The following values are all machine-learning estimates of the named functional's results, rather than calculations or measurements. Some random noise has been added.

Within the ML-estimated DFT-r2SCAN approximation, the dopant segregation energy (positive if the dopant prefers the semiconductor interior to every interface site) for the Co_i defect at the Ge(110) face beneath a layer of Rh (fcc) (remark: an idealized interface) takes the value -2.23 eV.
Within ML-estimated DFT-HSE06, the binding energy (positive if they attract) (between neutral defects) for a S interstitial defect adjacent to substitutional Sn on the Ge site in zinc-blende Si0.5Ge0.5 (atomically ordered alloy) comes to 0.10 eV.
Going by ML-estimated DFT-r2SCAN, the segregation energy (best interface site versus semiconductor bulk, negative values favour pile-up) for the C interstitial at the junction of TiGe2 and Si(111) (remark: an idealized interface) should be -2.2 eV.
For the relaxed work of adhesion for Pt(111) in contact with rutile-type TiO2(110) across an interface containing 1/4 ML of S (remark: this method failed a lab check: a work of adhesion's change between two substrates), the ML-estimated r2SCAN+rVV10 value is about 0.26 J/m².
Within the ML-estimated DFT-HSE06 approximation, the binding energy (positive if they attract) (between neutral defects) for a pair made of an O interstitial and a Br substitutional on C in 3C-carborundum (F-43m) takes the value 2.0 eV.
At the ML-estimated DFT-HSE06 level, the binding energy (positive if they attract) (between neutral defects) for a nearest-neighbor Si_Ge–Fe_i pair in diamond-cubic Ge (Fd-3m, cubic) is about 0.31 eV.
The ML-estimated r2SCAN+rVV10 functional places the film-substrate work of separation (including relaxation, with the impurity remaining on the surface where it is more stable) for CuAu(101) on Cu2O(111) with Mg impurities at 1.4e15 cm⁻² between them (remark: this method failed a lab check: a work of adhesion's change between two substrates) at 2.0 J/m².
For an interface holding 1.06 ML of O between In(101) and TiN(110) (remark: not checked against measurements), ML-estimated DFT-r2SCAN gives the work of separation (relaxed, with the impurity staying on whichever surface gives the lower energy) as 1.55 J/m².
Method: ML-estimated DFT-r2SCAN; property: segregation energy per atom (most stable interface position minus a position inside the semiconductor); structure: a single Sn atom replacing Ge at the Hf5Ge3 (Mn5Si3 type)/Ge(111) interface (remark: an idealized interface); value: -0.1 eV.
The pair binding energy (neutral defects, positive means attraction) for the H–Li complex (H_i–Li_i) in 2H-tungsten(IV) selenide, according to ML-estimated DFT-HSE06, is 0.57 eV.
For Fe at an interstitial site at the Sc3Si5 (AlB2 type with ordered vacancies)/SiGe(110) interface (remark: an idealized interface), ML-estimated DFT-r2SCAN gives the interface segregation energy (lowest-energy interface site minus semiconductor bulk site) as -3.5 eV.
Note that the ML-estimated DFT-r2SCAN segregation energy (negative when the best interface site is more stable than a site inside the semiconductor) for Te on a host lattice site at the boundary between Si(100) and a film of NbAu2 (remark: an idealized interface) is -1.6 eV.
Based on ML-estimated DFT-r2SCAN, the segregation energy (best interface site versus semiconductor bulk, negative values favour pile-up) for the Sc interstitial at the interface of Ta0.7Ga0.3O2.2 on Si(100) (remark: an idealized interface; a learned potential made the glass) is estimated at about -4.6 eV.
As for As occupying one Si site at an interface site in the PtGe/Si(111) stack (remark: an idealized interface), the segregation energy with ML-estimated DFT-r2SCAN comes out at -0.6 eV.
In the ML-estimated r2SCAN+rVV10 description of Nb2C(0001) covered first with F at a coverage of 0.83 ML and then with W(110) (remark: this method has passed no lab check, and failed one on pairs that react), the work of separation after relaxation is 0.6 J/m².
